a-Si0.71Al0.16Ti0.08Mg0.05O1.87; an ML model of a learned potential; density 2.3 g/cm³